PbPa3 (space group P-421m) by ML-HSE06+D3 → estimated electronic band gap 0.00 eV
CsIn3Sb2Te2 (space group Cmc21) by ML-DD-r2SCANH with spin-orbit coupling → estimated electronic band gap 0.87 eV
Ca7SnNb16O32 (space group Cm) by ML-HSE06 → estimated electronic band gap 1.59 eV
Sr8Ca4Ta2VN12 (space group P-1) by ML-HSE06 → estimated electronic band gap 0.97 eV
Na4O(SeO4) (space group P21) by ML-HSE06 → estimated electronic band gap 3.24 eV
LaBiGa2O6 (space group Cmc21) by ML-HSE06 → estimated electronic band gap 4.43 eV
Ca15Mn4InSnBr42 (space group P312) by ML-HSE06 → estimated electronic band gap 2.83 eV
C12H9FN2O (space group Cc) by ML-HSE06 → estimated electronic band gap 3.78 eV